At the ML-DFT (r2SCAN) level, Ca3YZr2As6 (C2/m) shows a reflectance R(λ_dip) of 26 %. At the ML-DFT (r2SCAN) level, Ca21Al35Zn5Ru3 (Pmmm) shows a reflectance R(λ_dip) of 54 %. According to ML-DFT (r2SCAN), YMg11Zn (C2/m) has a reflectance R(λ_dip) of 75 %. According to ML-DFT (r2SCAN), Rh3InN (Pm-3m) has a reflectance R(λ_dip) of 42 %. At the ML-DFT (r2SCAN) level, Ni2SnBi (Pmmn) shows a reflectance R(λ_dip) of 49 %. According to ML-DFT (r2SCAN), Hf2MoPdCu2Al2 (P-4m2) has a reflectance R(λ_dip) of 42 %. At the ML-DFT (r2SCAN) level, K2PtGe3 (Cm) shows a reflectance R(λ_dip) of 36 %. According to ML-DFT (r2SCAN), Hf2TiRu (P4/mmm) has a reflectance R(λ_dip) of 44 %. At the ML-DFT (r2SCAN) level, Ag2IrZn (Amm2) shows a reflectance R(λ_dip) of 50 %. According to ML-DFT (r2SCAN), FeGe4As (P3m1) has a reflectance R(λ_dip) of 46 %. At the ML-DFT (r2SCAN) level, W2MoCo (Fm-3m) shows a reflectance R(λ_dip) of 56 %. According to ML-DFT (r2SCAN), Tl2SbS (Pnma) has a reflectance R(λ_dip) of 40 %. At the ML-DFT (r2SCAN) level, ScIrAl (Pnma) shows a reflectance R(λ_dip) of 48 %. At the ML-DFT (r2SCAN) level, Sr2AuSn3 (Fmmm) shows a reflectance R(λ_dip) of 43 %. According to ML-DFT (r2SCAN), Sc3PS2 (P-3m1) has a reflectance R(λ_dip) of 12 %. According to ML-DFT (r2SCAN), Sr2PdGe2 (C2/m) has a reflectance R(λ_dip) of 38 %.